Machine-learning estimates, not calculations

rhombohedral copper indium oxide (01-12) on top of rhombohedral boron subphosphide (0001) was studied in estimated r2SCAN+rVV10, where its work of separation equals 3.04 J/m².
rhombohedral copper aluminum oxide (01-12) on top of tetragonal BST50(110) [perovskite (100)] was studied in estimated r2SCAN+rVV10, where its work of separation equals 1.67 J/m².
cubic LaMg(111) on top of tetragonal dizirconium silicide (001) was studied in estimated r2SCAN+rVV10, where its work of separation equals 2.43 J/m².
Within estimated r2SCAN+rVV10, platinum(111) in contact with rock salt-structured hafnium nitride (110) (remark: this method has passed no lab check, and failed one on pairs that react) is found to have a work of separation of 4.37 J/m².
Pnnm CaCl2(010) on I-42d AgGaS2(101) was studied in estimated r2SCAN+rVV10, where its work of separation equals 0.62 J/m².
fcc gold(110) on top of rhombohedral aluminum fluoride (10-14) was studied in estimated r2SCAN+rVV10 (remark: this method failed a lab check: work of separation), where its work of separation equals 0.41 J/m².
cubic SrHg(100) on top of α-W(100) was studied in estimated r2SCAN+rVV10, where its work of separation equals 2.36 J/m².
hexagonal nickel antimonide (10-10) on top of cubic aluminum phosphide (110) was studied in estimated r2SCAN+rVV10 (remark: this method failed a lab check: work of separation), where its work of separation equals 0.84 J/m².
Within estimated r2SCAN+rVV10, cubic indium oxide (100) on top of cubic calcium oxide (100) is found to have a work of separation of 1.11 J/m².
Within estimated r2SCAN+rVV10, C49 zirconium disilicide (010) on top of cubic rubidium calcium fluoride (100) (remark: this method failed a lab check: work of separation) is found to have a work of separation of 1.09 J/m².
Within estimated r2SCAN+rVV10, β′-NbRu(111) on top of cubic ruthenium monosilicide (110) (remark: this method failed a lab check: work of separation) is found to have a work of separation of 4.88 J/m².
Within estimated r2SCAN+rVV10, rhombohedral CaPdF6(01-12) on top of 1:2 ordered perovskite barium magnesium niobate (0001) is found to have a work of separation of 0.89 J/m².
cubic Li2AgSb(110) on top of cubic rubidium chloride (110) was studied in estimated r2SCAN+rVV10, where its work of separation equals 0.57 J/m².
Within estimated r2SCAN+rVV10, Fm-3m TiN(100) on Pnma Ca2Si(100) (remark: this method failed a lab check: work of separation) is found to have a work of separation of 0.73 J/m².
cubic Laves phase ScNi2(100) on top of ε-Cu15Si4(100) was studied in estimated r2SCAN+rVV10, where its work of separation equals 3.87 J/m².
cubic HfRu(100) on top of β-Mo2N(001) was studied in estimated r2SCAN+rVV10, where its work of separation equals 4.27 J/m².
trigonal tantalum hemicarbide (0001) on top of α-Ga(111) was studied in estimated r2SCAN+rVV10, where its work of separation equals 3.72 J/m².
Sc(0001) on AlF3(10−10) (rhombohedral trifluoride structure) was studied in estimated r2SCAN+rVV10 (remark: this method failed a lab check: a work of adhesion's change between two substrates), where its work of separation equals 1.87 J/m².
orthorhombic SrSn(010) on top of C49 zirconium disilicide (001) was studied in estimated r2SCAN+rVV10, where its work of separation equals 1.01 J/m².
Within estimated r2SCAN+rVV10, hexagonal LaZn5(10-10) on top of hexagonal beryllium(10-11) is found to have a work of separation of 2.43 J/m².
Pm-3m YZn(100) on Pm-3m KZnF3(100) was studied in estimated r2SCAN+rVV10 (remark: this method failed a lab check: work of separation), where its work of separation equals 2.5 J/m².
tetragonal cobalt distannide (100) on top of orthorhombic BaCu2Se2(100) was studied in estimated r2SCAN+rVV10 (remark: this method failed a lab check: work of separation), where its work of separation equals 1.36 J/m².
Within estimated r2SCAN+rVV10, cubic ScNiBi(110) on top of β-Mg2Si(110) is found to have a work of separation of 2.03 J/m².
hexagonal LiPd(10-10) on top of trigonal SrMg2Sb2(0001) was studied in estimated r2SCAN+rVV10 (remark: this method failed a lab check: work of separation), where its work of separation equals 1.92 J/m².